Estimates, from a fitted model

For each compound: ML-estimated ΔH_f [eV atom⁻¹]; ML-estimated Debye temperature [K]; ML-estimated total thermal conductivity [W/(m K)]; ML-estimated bulk modulus [GPa]
Ga4Se3 = -0.59 254 1.58 41
OsSn = 0.06 257 13.8 150
TbYb2 = -0.05 123 1.55 20
Li5Ti6 = 0.06 352 24.0 41
MgCuO2 = -1.9 574 10.3 130
thulium(III) bromide (TmBr3) = -2.2 139 1.31 17
Rb3MnCrO8 = -1.8 242 1.31 30
F6InLi3 = -3.0 430 2.77 52
Ca2O = -2.1 337 78 41
TmSc = -0.11 231 12.9 50
MnS1.75O0.25 (Pa-3) = -0.8 353 2.62 66
Tm2SiBr2O4 = -3.2 295 2.54 72
WCu8 = 0.14 311 32.8 150
CeN2 = -1.3 445 10.9 170
MgCu = -0.10 341 195 69
Al3GaSb3ClO13 = -2.3 467 4.48 100
Tl3LiTe2 = -0.46 112 0.50 22
Mn10Yb7 = -0.13 239 2.95 55
CsYF4 = -4.0 259 1.89 42
YAg3Sb2 = -0.42 201 7.9 70
H3BN2 = -0.50 439 5.6 17
platinum(IV) bromide (PtBr4) = -0.36 126 1.39 16
FeCoSF4 = -2.0 358 1.88 60
Ti0.6GaSe2.4 = -1.0 225 1.63 39
BiCl2 = -0.9 147 0.88 25
Nb2.4Si1.6 = -0.67 518 24.6 200
TlPt = -0.19 188 38.7 110
Hf2N = -1.4 349 24.9 190
PrCr5 = 0.12 343 7.4 100
Hf2In6Ge3P4O29 = -2.4 426 3.25 120
Eu6Y2S3O9 = -3.3 335 3.33 120
TiGa2O5 = -2.6 577 4.86 170